Surrogate-model predictions

Calculations on interstitial N in the first coordination shell of Be at a site normally held by Hf in polar orthorhombic HfO2 with estimated HSE06 (remark: shallow levels aren't counted) yield a -1/-2 thermodynamic level below the CBM of 2.73 eV.